Values estimated by a neural network for real and hypothetical materials:

Calculations on Ti₆Sn₅P (#174) with ML-DFT (r2SCAN) yield a formation enthalpy of -0.5 eV atom⁻¹.
Calculations on Ge₂WO₇ (#4) with ML-r2SCAN+rVV10 yield an effective mass of electrons of 1.6 m_e.
With ML-DFT (r2SCAN), we obtain for the (100) facet of Nb₄BCN (#38) an electron work function of 3.8 eV.
Calculations on potassium niobate/Ba₀.₅Pb₀.₅Zr₀.₅Sn₀.₅O₃, pseudomorphic on SrHfO₃(001) with an ML model of a dielectric-dependent hybrid + SOC (remark: this method failed a lab check) yield a conduction band lineup (second layer measured from the first layer) of 1.8 eV.
Calculations on silicon phosphorus zinc oxide glass (Si₀.₇₄P₀.₁₈Zn₀.₀₈O₂.₀₁) with ML-r2SCAN with HSE06's shift (remark: a learned potential made the glass; this method failed a lab check) yield an estimated Tauc bandgap E_g of 6.5 eV.
With ML-DFT (r2SCAN), we obtain for MgFeON (#62) (temp. 300 K) a monoisotopic lattice thermal conductivity of 20 W/(m K).
Calculations on crystalline In₃Ag on amorphous hafnium oxide with ML-DFT (r2SCAN) (remark: a learned potential made the glass; this method failed a lab check) yield an effective work function of 4.1 eV.
Calculations on Ag₃BeS₈ (#12) with ML-r2SCAN+rVV10 yield a formation enthalpy of -0.1 eV atom⁻¹.
Calculations on Se-Te-Ge-As glass (29 at.% Te, 23 at.% Ge and 6 at.% As, balance Se) with ML-r2SCAN+rVV10 (remark: a learned potential made the glass) yield an E_form of -0.1 eV atom⁻¹.
Calculations on the NiZn–aluminum nitride (0001) interface with ML-r2SCAN with HSE06 band edges (remark: this method failed a lab check) yield an n-type barrier height of 2.6 eV.
With ML-r2SCAN with HSE06 band edges, we obtain for a F interstitial (Fᵢ) in MgGeF₆ (#148) (remark: further charges may be stable) a (+1/0) defect level above the top of the valence band of 1.3 eV.
Calculations on Fd3̄m LiGa(111)/Pnma strontium hydride (100) with ML-r2SCAN+rVV10 with HSE06 band edges (remark: this method failed a lab check) yield an n-type barrier height of 1.5 eV.
Calculations on the (010) surface of Li2NiO3 (Fddd) (from the bulk band edges) with ML-r2SCAN+rVV10 yield a valence band maximum below the vacuum level of 6.3 eV.
With ML-hybrid DFT (HSE06), we obtain for CuH10C10V2O2I (C2) a high-frequency relative permittivity of 3.6.
With ML-DFT (r2SCAN), we obtain for AgLa on amorphous hafnium oxide (remark: a learned potential made the glass; this method failed a lab check) an effective work function of 3.3 eV.
With ML-r2SCAN with hybrid band edges, we obtain for the amorphous Zr₀.₈Sr₀.₂O₁.₈/gallium nitride interface (remark: a learned potential made the glass; this method failed a lab check) a conduction band offset (barrier for electrons) of 1.6 eV.